Machine-learning estimates, not calculations

## Sc5Ge3 (10-10) [P6_3/mcm]/BaMoO3 (110) [Pm-3m]
ML-predicted r²SCAN+rVV10 results
work of separation: 2.93 J/m²

## SrPd5 (11-21) [P6/mmm]/Ti6O (10-10) [P-31c]
ML-predicted r²SCAN+rVV10 results
work of separation: 4.3 J/m²

## Re (10-10) [P6_3/mmc]/TiW (100) [Fd-3m] [bcc (100)]
ML-predicted r²SCAN+rVV10 results
work of separation: 4.94 J/m²

## Ca4As2O (001) [I4/mmm]/CdTe (110) [F-43m]
ML-predicted r²SCAN+rVV10 results
work of separation: 0.68 J/m²

## Y2C (0001) [R-3m]/KPrS2 (10-14) [R-3m]
ML-predicted r²SCAN+rVV10 results
remark: this method failed a lab check: work of separation
work of separation: 0.96 J/m²

## ZrSi (001) [Cmcm]/K (111) [Im-3m]
ML-predicted r²SCAN+rVV10 results
work of separation: 0.72 J/m²

## Mn2Au (001) [I4/mmm]/CdAs2 (110) [I4_122]
ML-predicted r²SCAN+rVV10 results
remark: this method failed a lab check: work of separation
work of separation: 2.23 J/m²

## VNi3 (101) [I4/mmm]/Th2N2Te (101) [I4/mmm]
ML-predicted r²SCAN+rVV10 results
remark: this method failed a lab check: work of separation
work of separation: 2.38 J/m²

## MgV2O6 (001) [C2/m]/AgCuS (001) [Cmcm]
ML-predicted r²SCAN+rVV10 results
work of separation: 0.62 J/m²

## ScGe (010) [Cmcm]/ZnSe (110) [F-43m]
ML-predicted r²SCAN+rVV10 results
remark: this method failed a lab check: work of separation
work of separation: 1.09 J/m²

## Ti2AlN (0001) [P6_3/mmc]/Cu2SnTe3 (101) [Imm2]
ML-predicted r²SCAN+rVV10 results
work of separation: 2.95 J/m²

## Fm-3m Pt(100) on Pnma Sr3GeO(010)
ML-predicted r²SCAN+rVV10 results
remark: this method failed a lab check: work of separation
work of separation: 2.35 J/m²

## GeAsSe (001) [Pnna]/LuNbO4 (010) [C2/c]
ML-predicted r²SCAN+rVV10 results
work of separation: 0.35 J/m²

## NbB (010) [Cmcm]/InSb (110) [F-43m]
ML-predicted r²SCAN+rVV10 results
remark: this method failed a lab check: work of separation
work of separation: 2.63 J/m²

## TiGa3 (001) [I4/mmm]/Nb (110) [Im-3m]
ML-predicted r²SCAN+rVV10 results
work of separation: 4.08 J/m²

## Nb5Si3 (100) [I4/mcm]/Tc (10-11) [P6_3/mmc]
ML-predicted r²SCAN+rVV10 results
work of separation: 4.84 J/m²

## NbIr3 (100) [Pm-3m]/Ti5Se4 (110) [I4/m]
ML-predicted r²SCAN+rVV10 results
work of separation: 2.65 J/m²

## Sr2GeSe4 (010) [Ama2]/Bi12GeO20 (110) [I23]
ML-predicted r²SCAN+rVV10 results
work of separation: 0.71 J/m²

## Re (10-10) [P6_3/mmc]/Nb5N6 (10-10) [P6_3/mcm]
ML-predicted r²SCAN+rVV10 results
work of separation: 3.83 J/m²

## W2C (101) [Pbcn]/Nb3Si2 (100) [P4/mbm]
ML-predicted r²SCAN+rVV10 results
work of separation: 5.2 J/m²

## Ti8C5 (0001) [R-3m]/CoSn2 (110) [I4/mcm]
ML-predicted r²SCAN+rVV10 results
work of separation: 3.46 J/m²

## Ac (111) [Fm-3m]/CoGa (110) [Pm-3m]
ML-predicted r²SCAN+rVV10 results
work of separation: 2.53 J/m²

## NdCd (100) [Pm-3m]/DyNiSb (100) [F-43m]
ML-predicted r²SCAN+rVV10 results
remark: this method failed a lab check: work of separation
work of separation: 2.47 J/m²

## TiIr3 (111) [Pm-3m]/NdSb (100) [Fm-3m]
ML-predicted r²SCAN+rVV10 results
work of separation: 2.66 J/m²

## SnO (001) (litharge structure) covered by Zr (0001)
ML-predicted r²SCAN+rVV10 results
remark: this method failed a lab check: a work of adhesion's change between two substrates
work of separation: 1.53 J/m²

## Pd (100) [Fm-3m]/YbHg (110) [Pm-3m]
ML-predicted r²SCAN+rVV10 results
work of separation: 3.51 J/m²

## Ama2 Sr2SnS4(100) on P63/mmc LaSeF(0001)
ML-predicted r²SCAN+rVV10 results
work of separation: 0.96 J/m²

## ZrN (001) (rock salt structure) covered by Zr (0001)
ML-predicted r²SCAN+rVV10 results
remark: this method has passed no lab check, and failed one on pairs that react
work of separation: 2.98 J/m²

## IrO2 (101) [P4_2/mnm]/PdGe (011) [Pnma]
ML-predicted r²SCAN+rVV10 results
work of separation: 1.88 J/m²

## BaPd (010) [Cmcm]/PrPt2 (110) [Fd-3m]
ML-predicted r²SCAN+rVV10 results
work of separation: 1.82 J/m²

## V3S (101) [I-42m]/BaI2 (101) [Pnma]
ML-predicted r²SCAN+rVV10 results
remark: this method failed a lab check: work of separation
work of separation: 0.64 J/m²

## MoTe2 (0001) [P6_3/mmc]/CaPtO3 (010) [Cmcm]
ML-predicted r²SCAN+rVV10 results
work of separation: 0.68 J/m²